Machine-learning estimates for real and hypothetical materials (not calculations):

We ran ML-r2SCAN on Na₁₀O₃Cl₄ [I4/mmm] and found that its RI is 1.587.

When Rb₅OIBr₂ [Immm] is calculated with ML-HSE06, the RI is 1.599.

We ran ML-HSE06 on half-Heusler ZrRuTe and found that its RI is 3.85.

We ran ML-HSE06 on Cs₂LuTaO₅ [P4mm] and found that its RI is 1.82.

We ran ML-HSE06 on barium selenite [Pnma] and found that its RI is 1.78.

We ran ML-r2SCAN, of the electrons alone, at long wavelengths on RbBi₃S₅ [C2/m] and found that its RI is 3.06.

We ran ML-r2SCAN, of the electrons alone, at long wavelengths on KBS₄O₁₄ [Cc] and found that its RI is 1.496.

We ran ML-r2SCAN and PBEsol+U on CuAl₂Cr₃Se₈ [R3m] and found that its RI is 3.50.

When AgSr₃SbO₆ [R3̄c] is calculated with ML-HSE06, the RI is 1.90.

We ran ML-r2SCAN and r2SCAN+rVV10 on TiGe2O6 [Fm-3m] and found that its RI is 2.14.

When NaLiAg2N4O12 [C2/c] is calculated with ML-r2SCAN, of the electrons alone, at long wavelengths, the RI is 1.68.

We ran ML-HSE06 on SrCa2Ag3P3 [C2/c] and found that its RI is 3.24.

We ran ML-r2SCAN, of the electrons alone, at long wavelengths on Na₂LiFe₂I₉ [C2] and found that its RI is 2.12.

We ran ML-r2SCAN, of the electrons alone, at long wavelengths on Ti₃GeO₈ [P4̄3m] and found that its RI is 2.45.

When Au₈CrO₄(AsO₄)₇ [C2] is calculated with ML-r2SCAN, the RI is 2.09.

We ran ML-r2SCAN+U and HSE06 on Tm₂Ta₂CrO₈ [I4mm] and found that its RI is 2.19.

When Sb₃Ir₂S₃ [Cm] is calculated with ML-r2SCAN, of the electrons alone, at long wavelengths, the RI is 3.97.

When silver aluminum oxide [P6₃/mmc] is calculated with ML-r2SCAN, the RI is 2.31.

When Sr₃Al₂As₄ [Pnma] is calculated with ML-HSE06, the RI is 2.83.

We ran ML-HSE06 on Ca2Mg2SO3 [Pmn21] and found that its RI is 1.88.

When CsCaSiHg₂O₅ [R3̄m] is calculated with ML-r2SCANh, of the electrons alone, at long wavelengths, the RI is 1.93.

We ran ML-HSE06 on YHSe [P6̄m2] and found that its RI is 2.75.

We ran ML-r2SCAN on CaZrN2 [I4/mcm] and found that its RI is 2.69.

When Al₂WS₆ [Cc] is calculated with ML-r2SCAN, the RI is 2.49.